Estimates, from a fitted model

# ML-estimated energy gap [eV]; ML-estimated elastic modulus E [GPa]
SrCuSSe3: 1.5, 50
ZnCu2Si0.73Sn0.27S4: 2.4, 90
R3m BaGaSSb: 1.0, 55
Li2NiO8Sn3: 3.4, 180
Gd0.78Yb0.1Er0.014Nd0.006Sc0.1VO4: 3.6, 120
Nb3FeO6: 0.58, 210
CrH9Br3Pd0.06N2.94: 2.4, 23
Cu2GePbS4: 1.8, 64